1. NaTmS$_2$ (10$\bar{1}$4)/SnSe (100) (Pnma) stack: ML-r2SCAN+rVV10 (remark: this method failed a lab check) work of separation W$_{sep}$ 0.46 J/m2
2. Ca$_2$SnO$_4$ (101)/YAlO$_3$ (001) stack: ML-r2SCAN+rVV10 (remark: this method failed a lab check) work of separation W$_{sep}$ 1.71 J/m2
3. MnAs (10$\bar{1}$0)/ZrIr$_3$ (100) stack: ML-r2SCAN+rVV10 (remark: this method failed a lab check) work of separation W$_{sep}$ 3.48 J/m2
4. Fm-3m TbAs(100) on Cmcm InPO4(011): ML-r2SCAN+rVV10 (remark: this method failed a lab check) work of separation W$_{sep}$ 1.12 J/m2
5. Ta$_2$GaC (0001)/Sr$_3$P$_4$ (100) stack: ML-r2SCAN+rVV10 (remark: this method failed a lab check) work of separation W$_{sep}$ 2.92 J/m2
6. Ag$_3$PO$_4$ (110)/GaP (100) stack: ML-r2SCAN+rVV10 (remark: this method failed a lab check) work of separation W$_{sep}$ 1.54 J/m2
7. Ti$_2$O$_3$ (0001)/Ba$_2$ZnSb$_2$ (010) stack: ML-r2SCAN+rVV10 (remark: this method failed a lab check) work of separation W$_{sep}$ 1.22 J/m2
8. P42/mnm MnF2(100) on R-3m Ba3Nb2O8(01-12): ML-r2SCAN+rVV10 (remark: this method failed a lab check) work of separation W$_{sep}$ 1.05 J/m2
9. CuAl$_2$ (110)/AgScO$_2$ (01$\bar{1}$2) stack: ML-r2SCAN+rVV10 (remark: this method failed a lab check) work of separation W$_{sep}$ 1.79 J/m2
10. YI$_3$ (0001)/Pm (0001) stack: ML-r2SCAN+rVV10 (remark: this method failed a lab check) work of separation W$_{sep}$ 1.04 J/m2
11. Nb$_3$Si$_2$ (100)/CdTe (110) stack: ML-r2SCAN+rVV10 (remark: this method failed a lab check) work of separation W$_{sep}$ 1.75 J/m2
12. Pm-3m AuZn(111) on P-3m1 La2O2S(0001): ML-r2SCAN+rVV10 (remark: this method failed a lab check) work of separation W$_{sep}$ 1.12 J/m2
13. GeSe (100)/Bi$_2$Se$_3$ (0001) stack: ML-r2SCAN+rVV10 (remark: this method failed a lab check) work of separation W$_{sep}$ 0.31 J/m2
14. SnO$_2$ (100)/cubic C (100) stack, fit 2: ML-r2SCAN+rVV10 (remark: this method failed a lab check) work of separation W$_{sep}$ 3.19 J/m2
15. P21/c MoO2(010) on Pnma NaMgF3(101): ML-r2SCAN+rVV10 (remark: this method failed a lab check) work of separation W$_{sep}$ 0.87 J/m2
16. MgF$_2$ (100)/As$_2$Te$_3$ (001) stack: ML-r2SCAN+rVV10 (remark: this method failed a lab check) work of separation W$_{sep}$ 0.18 J/m2
17. NaLuS$_2$ (0001)/BaMg$_2$Bi$_2$ (0001) stack: ML-r2SCAN+rVV10 (remark: this method failed a lab check) work of separation W$_{sep}$ 0.59 J/m2
18. ScAs (100)/Ti$_3$InN (110) stack: ML-r2SCAN+rVV10 (remark: this method failed a lab check) work of separation W$_{sep}$ 2.53 J/m2
19. NbP (001)/cubic ZrO$_2$ (110) stack: ML-r2SCAN+rVV10 (remark: this method failed a lab check) work of separation W$_{sep}$ 2.34 J/m2
20. P63/mmc Re(0001) on Cmcm Ta3N5(110): ML-r2SCAN+rVV10 (remark: this method failed a lab check) work of separation W$_{sep}$ 2.61 J/m2
21. InGaO$_3$ (0001)/Tl (0001) stack: ML-r2SCAN+rVV10 (remark: this method failed a lab check) work of separation W$_{sep}$ 0.82 J/m2
22. P21/c Ag2SiS3(10-1) on P63/mmc K3Bi(0001): ML-r2SCAN+rVV10 (remark: this method failed a lab check) work of separation W$_{sep}$ 0.71 J/m2
23. NbB (010)/SrHfO$_3$ (010) stack: ML-r2SCAN+rVV10 (remark: this method failed a lab check) work of separation W$_{sep}$ 2.46 J/m2
24. MgCl$_2$ (0001)/TiB (210) stack: ML-r2SCAN+rVV10 (remark: this method failed a lab check) work of separation W$_{sep}$ 0.30 J/m2
25. P42/mnm MgF2(100) on F-43m BeTe(110): ML-r2SCAN+rVV10 (remark: this method failed a lab check) work of separation W$_{sep}$ 0.61 J/m2
26. YCu$_5$ (0001)/Ca$_2$SiO$_4$ (010) stack: ML-r2SCAN+rVV10 (remark: this method failed a lab check) work of separation W$_{sep}$ 1.25 J/m2
27. Nb$_4$AlC$_3$ (0001)/Pa (110) stack: ML-r2SCAN+rVV10 (remark: this method failed a lab check) work of separation W$_{sep}$ 3.87 J/m2
28. Gd$_2$O$_3$ (110)/α-W (110) stack: ML-r2SCAN+rVV10 (remark: this method failed a lab check) work of separation W$_{sep}$ 1.88 J/m2
29. P63/mmc Mg(0001) on Fm-3m Cu(111), fit 4: ML-r2SCAN+rVV10 (remark: this method failed a lab check) work of separation W$_{sep}$ 2.35 J/m2
30. Ca$_2$GeO$_4$ (100)/Gd$_2$BiO$_2$ (001) stack: ML-r2SCAN+rVV10 (remark: this method failed a lab check) work of separation W$_{sep}$ 1.56 J/m2
31. Zr$_2$InN (0001)/cubic GeTe (110) stack: ML-r2SCAN+rVV10 (remark: this method failed a lab check) work of separation W$_{sep}$ 2.91 J/m2
32. Ca$_2$Si (100)/AcCl$_3$ (10$\bar{1}$0) stack: ML-r2SCAN+rVV10 (remark: this method failed a lab check) work of separation W$_{sep}$ 0.54 J/m2